{"formula": "CaPd2Al2", "sg": "I4/mmm", "case": "(114) surface", "xc": "ML-r2SCAN+rVV10", "work function [eV]": 3.8}
{"formula": "CaAs2O4", "sg": "Pbcn", "xc": "ML-r2SCAN", "static permittivity": 8}
{"formula": "Ba2SnSbS5", "sg": "Cmc21", "xc": "ML-r2SCAN+rVV10", "bulk modulus [GPa]": 41}
{"formula": "Sr5Te4S", "sg": "P3m1", "xc": "ML-r2SCAN and r2SCAN+rVV10", "static permittivity": 10}
{"formula": "HfGeTe4(010)/OsSb2(110)", "xc": "ML-r2SCAN+rVV10 with HSE06 band edges", "valence offset (film less substrate) [eV]": 0.6}
{"formula": "SnS2(0001) on top of CaTe(100)", "xc": "ML-r2SCAN+rVV10", "remark": "this method failed a lab check", "work of separation [J/m²]": 0.3}
{"formula": "RhBi on 4H-SiC(000-1)", "xc": "ML-r2SCAN", "interface energy [J/m²]": 0.8}
{"formula": "non-crystalline Ga2O3/In2O3-doped SnO2 (7.9 mol% Ga2O3 and 5.1 mol% In2O3)", "xc": "ML-r2SCAN+rVV10", "remark": "a learned potential made the glass", "density [g/cm³]": 6.5}
{"formula": "non-crystalline Fe57B34P9", "xc": "ML-r2SCAN", "remark": "a learned potential made the glass; the modulus is about 15% above a fully relaxed glass's", "Young's modulus [GPa]": 207}
{"formula": "HgOsI6", "sg": "C2/c", "xc": "ML-HSE06", "predicted band gap [eV]": 1.0}
{"formula": "TaMg", "sg": "Pm-3m", "xc": "ML-r2SCAN", "predicted band gap [eV]": 0.0}
{"formula": "AgAuIn2Te2Se2", "sg": "C2", "xc": "ML-r2SCAN+rVV10", "predicted band gap [eV]": 0.2}
{"formula": "B-terminated TiB2(0001) (aluminium diboride structure) with a Mg(0001) overlayer", "xc": "ML-r2SCAN+rVV10", "remark": "this method failed a lab check", "work of separation [J/m²]": 3.7}
{"formula": "Ac2SnO5", "sg": "Pnma", "case": "(101) surface, from the bulk band edges", "xc": "ML-r2SCAN", "ionization energy [eV]": 5.5}
{"formula": "La3AlSn3", "sg": "C2/m", "case": "Sn and Al on each other's sites, charge: 0", "xc": "ML-r2SCAN", "energy to exchange two nearby atoms [eV]": 0.6}
{"formula": "AlTi/HfSiO4 interface, interfacial oxygen 7 nm⁻²", "xc": "ML-r2SCAN", "remark": "a learned potential made the glass", "unrelaxed work of separation [J/m²]": 1.8}
{"formula": "interface of InAs with In0.4375Ga0.5625As0.375Sb0.625, pseudomorphic on InAs(001)", "xc": "ML-HSE06 + spin-orbit coupling", "remark": "this method failed a lab check", "hole barrier from the first layer into the second [eV]": -0.5}
{"formula": "Na(110) on Si-ended La2SiO5(010) (X1 oxyorthosilicate structure)", "xc": "ML-r2SCAN+rVV10", "remark": "this method failed a lab check", "work of separation [J/m²]": 0.5}
{"formula": "AgZnGaF6", "sg": "P-31c", "case": "O_{F}", "xc": "ML-DD-RSH-CAM", "remark": "further charges may be stable", "transition level above valence band (0/-1) [eV]": 4.7}
{"formula": "ScGaO3", "sg": "P63cm", "xc": "ML-r2SCAN+rVV10", "static permittivity": 15}
{"formula": "interface of ZnCdSe (Zn content 43.75%) with In0.625Al0.375As0.8125Sb0.1875, pseudomorphic on InAs0.5Sb0.5(001)", "xc": "ML-HSE06 + spin-orbit coupling", "remark": "this method failed a lab check", "electron barrier from the first layer into the second [eV]": 0.0}
{"formula": "Bi2MgO5", "sg": "Pbca", "xc": "ML-r2SCAN", "electronic permittivity by r2SCAN": 5.5}
{"formula": "NaC4O3N2H4Br", "sg": "C2/c", "xc": "ML-HSE06", "predicted band gap [eV]": 4.2}
{"formula": "monolayer h-BN on NbS2", "xc": "ML-r2SCAN+rVV10", "unrelaxed work of separation [J/m²]": 0.3}